ML-r2SCAN+rVV10 and PBEsol+U predicts that Al3CuAs2S6 (space group C2221, orthorhombic) has a sub-gap reflectivity R of 0.205. ML-DFT (r2SCAN) predicts that the calcium molybdenum sulfide CaMoS4 (space group Pmmn, orthorhombic) has a sub-gap reflectivity R of 0.180. ML-hybrid DFT (HSE06) gives K3Al3Ge14MoO37 (space group R-3, rhombohedral) a sub-gap reflectivity R of 0.076. ML-r2SCAN and r2SCAN+rVV10 gives the indium strontium sulfide InSrS3 (space group P-31m, trigonal) a sub-gap reflectivity R of 0.159. ML-r2SCAN and PBEsol+U predicts that the bismuth gallium chromium oxide BiGaCr2O6 (space group P21/m, monoclinic) has a sub-gap reflectivity R of 0.177. ML-DFT (r2SCAN) gives Y2As4O13 (space group C2221) a sub-gap reflectivity R of 0.069. ML-hybrid DFT (HSE06) predicts that the strontium platinum oxide Sr4PtO6 (space group R-3c, rhombohedral) has a sub-gap reflectivity R of 0.112. ML-r2SCAN and r2SCAN+rVV10 gives HgGa2S2Se2 (space group P1, triclinic) a sub-gap reflectivity R of 0.199. ML-r2SCAN and r2SCAN+rVV10 gives Cu2CdSiTe2S2 (space group Fmm2, orthorhombic) a sub-gap reflectivity R of 0.244. ML-r2SCAN+U and HSE06 predicts that Ta12Zn3Sb2P4O42 (space group P-1, triclinic) has a sub-gap reflectivity R of 0.121. ML-r2SCAN+U and HSE06 gives CsTlNi2Cr3O12 (space group P213, cubic) a sub-gap reflectivity R of 0.109. ML-hybrid DFT (HSE06) gives Na2SrMg(VO4)2 (space group C2/c, monoclinic) a sub-gap reflectivity R of 0.076. ML-hybrid DFT (HSE06) predicts that Sr2BeSi2O7 (space group P-421m, tetragonal) has a sub-gap reflectivity R of 0.0610. ML-hybrid DFT (HSE06) predicts that SrIrTeO6 (space group P312, trigonal) has a sub-gap reflectivity R of 0.112. ML-hybrid DFT (HSE06) predicts that Ba2Ac2NiTe2O12 (space group R-3, rhombohedral) has a sub-gap reflectivity R of 0.104. ML-hybrid DFT (HSE06) predicts that CaSi5S5O6F12 (space group C2/c) has a sub-gap reflectivity R of 0.0407. ML-DFT (r2SCAN) gives TmY5N6 (space group C2/m) a sub-gap reflectivity R of 0.258. ML-r2SCAN and r2SCAN+rVV10 gives YCdPSe (space group P3m1, trigonal) a sub-gap reflectivity R of 0.231. ML-DFT (r2SCAN) predicts that the silver beryllium fluoride AgBeF3 (space group P212121, orthorhombic) has a sub-gap reflectivity R of 0.0463. ML-hybrid DFT (HSE06) gives HfNH (space group P21/c, monoclinic) a sub-gap reflectivity R of 0.218. ML-DFT (r2SCAN) gives KAg2BO3 (space group Pmmn, orthorhombic) a sub-gap reflectivity R of 0.101. ML-hybrid DFT (HSE06) gives the cesium potassium iron oxide CsK3Fe4O8 (space group P1, triclinic) a sub-gap reflectivity R of 0.088. ML-hybrid DFT (HSE06) gives BeCu(CO3)2 (space group C2/c, monoclinic) a sub-gap reflectivity R of 0.069. ML-r2SCAN+U and HSE06 predicts that ZnFeO(TeO4) (space group Cc, monoclinic) has a sub-gap reflectivity R of 0.126. ML-r2SCAN and r2SCAN+rVV10 predicts that Tl5Se2Cl (space group I4/mcm, tetragonal) has a sub-gap reflectivity R of 0.295. ML-r2SCAN and r2SCAN+rVV10 predicts that Sc6W9Au2S3O46 (space group P1, triclinic) has a sub-gap reflectivity R of 0.104. ML-hybrid DFT (HSE06) predicts that the silver cadmium fluoride Ag2CdF4 (space group Pbam, orthorhombic) has a sub-gap reflectivity R of 0.0656. ML-hybrid DFT (HSE06) predicts that La2SiS4(TeS3) (space group P-1) has a sub-gap reflectivity R of 0.171. ML-hybrid DFT (HSE06) predicts that the aluminum technetium ruthenium oxide Al4Tc6RuO29 (space group P21/m, monoclinic) has a sub-gap reflectivity R of 0.085. ML-r2SCAN and r2SCAN+rVV10 predicts that Mo3Se2O4 (space group P3m1, trigonal) has a sub-gap reflectivity R of 0.274. ML-DFT (r2SCAN) gives MgNH (space group Pnma, orthorhombic) a sub-gap reflectivity R of 0.088. ML-hybrid DFT (HSE06) predicts that the calcium indium nitride Ca3InN3 (space group Pnma, orthorhombic) has a sub-gap reflectivity R of 0.175.